Surrogate-model predictions

{"compound": "cubic zinc diselenide (110)/rhombohedral KYS2 (10-14)", "method": "ML-estimated r²SCAN+rVV10", "work of separation [J m-2]": 0.51}
{"compound": "F-43m HoNiSb(110) on Cmcm DyCl3(001)", "method": "ML-estimated r²SCAN+rVV10", "work of separation [J m-2]": 0.81}
{"compound": "cubic HoMg (100)/rhombohedral Ti8C5 (01-12)", "method": "ML-estimated r²SCAN+rVV10", "work of separation [J m-2]": 2.3}
{"compound": "P63/mmc La(0001) on F-43m GaN(100)", "method": "ML-estimated r²SCAN+rVV10", "remark": "this method failed a lab check: work of separation", "work of separation [J m-2]": 3.86}